compound & symmetry & method & interband part of Im ε(ω) at a photon energy of 0.75 eV \\
\hline
Ba$_4$SrAg$_3$ & Pmm2 & ML-r2SCAN meta-GGA & 35.8 \\
Tb$_2$MnIr$_3$ & P6$_3$/mmc & ML-r2SCAN meta-GGA & 55 \\
Zr$_6$NiSb & Pm$\bar{3}$ & ML-r2SCAN meta-GGA & 69 \\
Sc$_2$CaLaTe$_4$ & P2/m & ML-r2SCAN+rVV10 & 6.3 \\
CaAu$_2$GaRh & P4/nmm & ML-r2SCAN meta-GGA & 52 \\
Co$_3$AuGa$_6$ & R$\bar{3}$m & ML-r2SCAN meta-GGA & 38.3 \\
Pd$_7$InS$_2$ & I4/mmm & ML-r2SCAN meta-GGA & 43.1 \\
MgFe2SiIr4 & R-3m & ML-r2SCAN meta-GGA & 15.3 \\
MoRh$_5$In$_4$ & P4/mmm & ML-r2SCAN meta-GGA & 42.0 \\
YLaZnAl & F$\bar{4}$3m & ML-r2SCAN meta-GGA & 17.1 \\
La$_2$Ni$_9$AgAu$_9$ & C2/m & ML-r2SCAN meta-GGA & 53 \\
In$_3$S$_2$ & R$\bar{3}$m & ML-r2SCAN+rVV10 & 16.4 \\
Zr6NbGa5 & Cmmm & ML-r2SCAN meta-GGA & 43.8 \\
YPtPb & P$\bar{6}$2m & ML-r2SCAN meta-GGA & 15.7 \\
YInRu & P$\bar{6}$2m & ML-r2SCAN meta-GGA & 54 \\
CuTiN$_2$ & I$\bar{4}$2d & ML-r2SCAN meta-GGA & 18.0 \\
Hf2Sn & P63/mmc & ML-r2SCAN meta-GGA & 46.8 \\
Nb$_8$In$_3$NiMo$_4$ & P4/m & ML-r2SCAN meta-GGA & 61 \\
Cr$_4$SnGeS$_8$ & Fd$\bar{3}$m & ML-r2SCAN meta-GGA & 8.4 \\
Ta$_4$Cu$_2$CN & P$\bar{3}$m1 & ML-r2SCAN meta-GGA & 34.7 \\
Ca$_3$Al$_9$Pd$_2$ & Immm & ML-r2SCAN meta-GGA & 41.4 \\
PbTaS$_3$ & P6$_3$/mmc & ML-r2SCAN meta-GGA & 2.92 \\
Bi$_2$ZrSn & P4/mmm & ML-r2SCAN meta-GGA & 47.1 \\
LaYRhGa & Amm2 & ML-r2SCAN meta-GGA & 48.8 \\
Sc$_3$C$_2$ & P4/mmm & ML-r2SCAN meta-GGA & 10.6 \\
LuTi8C4 & I4/m & ML-r2SCAN meta-GGA & 36.8 \\
Sr$_4$BiSb$_3$Au$_{21}$ & P2/m & ML-r2SCAN+rVV10 & 52 \\
Hf$_4$AgGa & P2/c & ML-r2SCAN meta-GGA & 43.9 \\
Ba$_2$Al$_3$Ge & Pmm2 & ML-r2SCAN meta-GGA & 10.4 \\
Sr$_2$MgPt$_4$Zn & R$\bar{3}$m & ML-r2SCAN meta-GGA & 34.4 \\
RhPt8 & I4/mmm & ML-r2SCAN meta-GGA & 61 \\
Sr5Ti21Co21Si16Ge12 & P-62m & ML-r2SCAN meta-GGA & 25.8 \\